Properties predicted by machine learning for possibly hypothetical materials.

P-S-Ge glass (15 at.% S and 6 at.% Ge, balance P) | ML-r²SCAN (remark: a learned potential made the glass) | static dielectric constant ε_0 9.3
SiYAlON glass (18.5 at.% Si, 18.1 at.% Y, 5.5 at.% Al, 29 at.% O and 29 at.% N) | ML-r²SCAN (remark: a learned potential made the glass) | static dielectric constant ε_0 13.7